Surrogate-model predictions

We ran ML-estimated HSE06 on the lithium–aluminum complex (Li(i)–Al(C)) in 4H-carborundum and found that its binding energy (positive if they attract) (Fermi level at the conduction band's bottom) is 0.98 eV.